Approximate values from a learned model for materials that may not exist (not simulated directly):

CaPbSiO5 (C2/c)
functional: ML-r2SCAN+U
remark: without LO-TO splitting
highest-frequency Γ mode without LO–TO splitting: 927 cm-1

Sr9NdAg4Ge (P63/mmc)
functional: ML-r2SCAN meta-GGA
shear modulus μ: 10.5 GPa